| Compound | Symmetry | Theory | Atomic volume [Å³ per atom] |
|---|---|---|---|
| Co2Se | Cmcm | ML-r2SCAN+rVV10 | 15.7 |